Estimates, from a fitted model

For each compound: ML-estimated band gap [electron-volts]; ML-estimated average atomic volume [Å³ per atom]
Rb$_{2}$BaSiS$_{4}$: 4.11 29
Cu$_{0.22}$Bi$_{2}$Si$_{0.4}$Se$_{2.6}$: 0.54 27
Li$_{0.2}$Rb$_{0.8}$Cl: 7.96 32
Cd$_{0.05}$Hg$_{7.45}$As$_{4}$Cl$_{6}$: 1.79 26
ReTeSe [F$\bar{4}$3m, #216]: 0.79 23
Si0.26Ge0.74: 0.97 22
Zn$_{2}$YVN$_{4}$: 2.17 12.7
Ba$_{5}$VN$_{5}$ [Pbcm, #57]: 1.38 22
Rb$_{3}$TeClO$_{4}$: 4.16 23
NaZrAsO$_{5}$: 5.01 13.6
Cs$_{3}$AsSe$_{3}$: 2.38 39
MoSe$_{0.12}$S$_{1.88}$: 1.82 17.8
Li$_{3}$Sb$_{5}$O$_{14}$: 4.03 10.9
Sn$_{0.6}$Ge$_{0.4}$S [Fm$\bar{3}$m, #225]: 1.04 23
Rb0.1Cs0.9PbI3: 1.85 46
CaMg2P2: 2.15 22